Estimates, from a fitted model

Columns: ML-estimated longitudinal sound velocity [km/s]; ML-estimated formation energy [eV atom⁻¹]; ML-estimated atomic volume [Å³]; ML-estimated hardness [gigapascals]; ML-estimated Debye characteristic temperature [K]
K5SnP3: 3.76, -0.53, 31.3, 1.67, 223
ScTa₂N: 5.2, -0.97, 14.97, 10.2, 343
ScI₃ (R3̄, rhombohedral): 2.47, -1.40, 38.2, 1.08, 136
CsNSr (P4/nmm, tetragonal): 2.92, -0.43, 29.1, 1.91, 149
Zn₀.₉₉₇Mn₀.₀₀₃SnAs₂: 4.41, -0.24, 25.1, 4.57, 280
Ni₃Cs₁₅As₃Cl₈O₁₄: 2.90, -1.83, 27.5, 1.42, 162